Estimated by a model fitted to DFT

1. hexagonal gallium(III) nitride, Sn substituting for Ga neighboring F substituting for N: estimated HSE06 pairing energy (positive if bound) for (F_{N}–Sn_{Ga})••• from F_{N}•• + Sn_{Ga}• -1.38 eV
2. h-boron nitride (space group P6_3/mmc, No. 194), Zr substituting for B neighboring In substituting for B: estimated HSE06 pairing energy (positive if bound) for neutral defects 0.68 eV
3. monoclinic IGZO (InGaZnO4) (space group P2/m, No. 10), Mg substituting for Zn neighboring Be substituting for Ga, alloy with ordered site occupancy: ML-estimated HSE06 pairing energy (positive if bound) for n-type limit, EF = Ec 0.04 eV
4. rutile stannic oxide, vanadium at an interstitial site neighboring Be substituting for Sn: surrogate HSE06 pairing energy (positive if bound) for (Be_{Sn}–vanadium_{i})• from Be_{Sn}′′ + vanadium_{i}••• 4.34 eV
5. hexagonal lanthanum(III) oxide, Mg substituting for La neighboring Cd substituting for La: ML-HSE06 pairing energy (positive if bound) for (Cd_{La}–Mg_{La})× from Cd_{La}× + Mg_{La}× 0.66 eV
6. HfSiO4 (space group I41/amd), Cd on Si's site next to Sn on Hf's site: surrogate HSE06 pairing energy (positive if bound) for (Cd_{Si}–Sn_{Hf})× from Cd_{Si}× + Sn_{Hf}× 0.41 eV
7. alpha-quartz silicon dioxide (space group P3_221, No. 154), S substituting for O neighboring Li substituting for Si: ML-HSE06 pairing energy (positive if bound) for (Li_{Si}–S_{O})• from Li_{Si}• + S_{O}× 6.05 eV
8. wurtzite BeO (space group P63mc), P on O's site next to interstitial C: surrogate HSE06 pairing energy (positive if bound) for (P_{O}–C_{i})′ from P_{O}′ + C_{i}× 1.8 eV
9. 2H-aluminum nitride, Co at an interstitial site neighboring Fe substituting for Al: ML-estimated HSE06 pairing energy (positive if bound) for (Fe_{Al}–Co_{i})× from Fe_{Al}′ + Co_{i}• 1.27 eV
10. cuprite dicopper oxide, H at an interstitial site neighboring Cd substituting for Cu: ML-HSE06 pairing energy (positive if bound) for (Cd_{Cu}–H_{i})× from Cd_{Cu}× + H_{i}× 0.98 eV
11. zinc-blende aluminum arsenide (space group F-43m, No. 216), Ta substituting for Al neighboring Ca substituting for Al: ML-predicted HSE06 pairing energy (positive if bound) for (Ca_{Al}–Ta_{Al})× from Ca_{Al}′ + Ta_{Al}• 0.47 eV
12. anatase (titania), Li at an interstitial site neighboring F substituting for O: estimated HSE06 pairing energy (positive if bound) for (F_{O}–Li_{i})•• from F_{O}• + Li_{i}• -0.1 eV